Estimated by a model fitted to DFT

{"compound": "P-6m2 WC(10-10) on Pbam PbZrO3(011)", "method": "ML-predicted r2SCAN+rVV10", "remark": "this method failed a lab check: work of separation", "work of separation [J/m²]": 1.18}
{"compound": "MoO₃(100) [Pnma] deposited on La₂Sn₂O₇(100) [Fd3̄m]", "method": "ML-predicted r2SCAN+rVV10", "work of separation [J/m²]": 0.79}